# Approximate values from a learned model for real and hypothetical materials

Au42BaCu3Mg4Na [P3m1] / ML-r2SCAN, quasi-harmonic to first order / r2SCAN-calculated average linear thermal expansivity at T = 300 K: 17.2 ppm/°C
Sc5Ti3 [P6_3/mcm] / ML-r2SCAN / α_V/3 at 300 K: 10.0 ppm/°C
manganese ditelluride (MnTe2) [Pnnm] / ML-r2SCAN, quasi-harmonic to first order / r2SCAN-calculated average linear thermal expansivity at T = 300 K: 14.8 ppm/°C
ordered LaAs0.5P0.5Pd [Cm] / ML-r2SCAN, quasi-harmonic to first order / r2SCAN-calculated average linear thermal expansivity at T = 300 K: 11.0 ppm/°C